Machine-learning estimates, not calculations

tetragonal FePt(001)/cubic SrN2O6(100) stack; surrogate r2SCAN+rVV10 (remark: this method failed a lab check: work of separation); interfacial work of separation: 3.81 J m⁻²
Pbca PdSe2(001) on Pm-3m Mg3NF3(100); surrogate r2SCAN+rVV10; interfacial work of separation: 0.55 J m⁻²
cubic Ra(100)/orthorhombic NaAlF4(010) stack; surrogate r2SCAN+rVV10 (remark: this method failed a lab check: work of separation); interfacial work of separation: 0.27 J m⁻²
hexagonal CoSn(10-10)/trigonal CaCd2P2(10-11) stack; surrogate r2SCAN+rVV10 (remark: this method failed a lab check: work of separation); interfacial work of separation: 1.3 J m⁻²
cubic CdO(100)/hexagonal WS2(0001) stack; surrogate r2SCAN+rVV10; interfacial work of separation: 0.48 J m⁻²
hexagonal MoP(10-11)/cubic CoGa(110) stack; surrogate r2SCAN+rVV10; interfacial work of separation: 3.27 J m⁻²
Cmcm CrB(010) on C2/m TiO(201); surrogate r2SCAN+rVV10; interfacial work of separation: 4.12 J m⁻²
cubic HoTl(100)/cubic Au(100) stack; surrogate r2SCAN+rVV10; interfacial work of separation: 3.38 J m⁻²
P63/mmc WSe2(0001) on F-43m GaSb(111)B; surrogate r2SCAN+rVV10; interfacial work of separation: 0.29 J m⁻²
monoclinic TaAs2(20-1)/hexagonal Li3N(11-20) stack; surrogate r2SCAN+rVV10 (remark: this method failed a lab check: work of separation); interfacial work of separation: 1.67 J m⁻²
interface between CoAl(110) and Sn-ended Zr2SnC(0001); surrogate r2SCAN+rVV10 (remark: this method has passed no lab check, and failed one on pairs that react); interfacial work of separation: 2.88 J m⁻²
cubic RuAl(110)/cubic GdSb(100) stack; surrogate r2SCAN+rVV10; interfacial work of separation: 2.43 J m⁻²